These calculated values have been blurred a little, so none is exact

According to approximate HSE06, titanium replacing hafnium next to a hydrogen interstitial defect in hafnium oxide (HfO<sub>2</sub>) (Pca2<sub>1</sub>) (remark: some electrons of Ti_Hf–H_i(-6) may be the host's own; Ti_Hf–H_i(-6) may not be converged) has a (−6/−3) charge transition level above the VBM of 5.78 eV.